Surrogate-model predictions

At the ML-estimated r2SCAN level, interstitial Ta with charge +2 in zinc-blende ZnS shows a hopping barrier for long-range diffusion of 1.22 eV.
According to ML-DFT-HSE06, vanadium in an interstitial position neighboring tantalum replacing aluminum in zinc-blende aluminum arsenide (remark: shallow levels aren't counted) has a (+/0) charge transition level above the VBM of 1.7 eV.
At the ML-predicted HSE06 level, Zn on B's site next to Zn on B's site in h-BN in P63/mmc (remark: shallow levels aren't counted) shows a -1/-2 level below the conduction band minimum of 2.37 eV.
According to ML-HSE06, the As_Si-W_Si pair in sinoite (Si2N2O) has a stabilization energy of the pair in As_Si(+1) + W_Si(0) → As_Si–W_Si(+1) of 0.35 eV.
At the ML-HSE06 level, P at an As site beside Na on the In site in CuAu-type InGaAs2 (an ordered alloy) shows a fixed-charge binding energy (q = 0) of 0.36 eV.
According to ML-predicted HSE06, the Ga_O-Ti_Si pair in hafnon (HfSiO4) (remark: shallow levels aren't counted) has a position of the +5/+3 level above the VBM of 1.7 eV.
According to ML-predicted HSE06, C at an interstitial site paired with a single H interstitial at nearest-neighbour distance in monoclinic ZrO2 in P21/c has an energy gain upon C_i(+2) + H_i(+1) → C_i–H_i(+3) of 0.38 eV.
According to surrogate HSE06, the N_C-Na_i pair in 4H-SiC in P63mc has a defect-pair binding energy for N_C(+1) + Na_i(+1) + 2 e⁻ → N_C–Na_i(0) of 0.45 eV.
At the estimated HSE06 level, Li on Si's site next to interstitial N in Si-I shows an association energy for Li_Si(-1) + N_i(0) → Li_Si–N_i(-1) of 1.72 eV.
According to surrogate r2SCAN, interstitial Ni with charge +1 in C (diamond-cubic) has a rate-limiting migration barrier of 0.87 eV.
At the estimated HSE06 level, Ag on Zr's site next to C on O's site in HfZrO4 in Pc (an ordered alloy) shows a binding energy (attraction positive) for Ag_Zr(-1) + C_O(+6) → Ag_Zr–C_O(+5) of 2.73 eV.
At the ML-estimated r2SCAN level, P_int in charge state -1 in anatase TiO2 shows a long-range migration barrier of 1.18 eV.
At the ML-estimated HSE06 level, the Si_Ga substitutional defect immediately neighbouring the La-on-Ga substitution in β-Ga2O3 shows a E_B (neutral) of 0.16 eV.
According to ML-predicted HSE06, N on O's site next to interstitial K in bixbyite In2O3 in Ia-3 (remark: shallow levels aren't counted) has an energy of the +1/0 transition above the valence band top of 1.45 eV.
At the ML-HSE06 level, a complex of substitutional Mg on the B site and substitutional Be on the B site at nearest-neighbour separation in c-BAs shows an energy gain upon Be_B(-1) + Mg_B(-1) + h⁺ → Be_B–Mg_B(-1) of 0.01 eV.
According to ML-HSE06, an extra C atom between lattice sites and the Cd_Ga substitutional defect on neighbouring sites in wurtzite GaN (remark: shallow levels aren't counted) has a position of the +1/0 level above the VBM of 1.74 eV.
According to surrogate HSE06, Ca on Al's site next to Mn on Al's site in wurtzite AlN in P63mc has a binding energy when E_F lies at the valence band's top of -0.09 eV.
According to ML-estimated HSE06, W on the Hf sublattice paired with a single O vacancy at nearest-neighbour distance in HfO2 in Pca21 (remark: shallow levels aren't counted) has a 0/-1 thermodynamic level (from VBM) of 4.55 eV.
According to surrogate r2SCAN, mobile interstitial Ca, q = +2 in Sc2O3 (bixbyite) has a migration barrier of 1.83 eV.
At the ML-estimated r2SCAN level, interstitial Ga diffusion in WS2 in P63/mmc (bulk 2H, charge +3) shows a diffusion barrier of 1.03 eV.
According to ML-estimated HSE06, Sc on Mg's site next to interstitial Co in rock-salt MgO has a fixed-charge binding energy (q = 0) of 0.98 eV.
According to ML-estimated HSE06, Ca on Al's site next to O on Al's site in α-Al2O3 has a pair binding energy (Ca_Al(-1) + O_Al(-4) → Ca_Al–O_Al(-5)) of -0.41 eV.
According to ML-estimated HSE06, the Sc_Si-Li_i complex in α-quartz SiO2 in P3221 has a charge-neutral pair binding energy of 7.43 eV.
At the ML-HSE06 level, the Sn interstitial carrying total charge +4 in zinc-blende CdTe shows a migration barrier of 1.29 eV.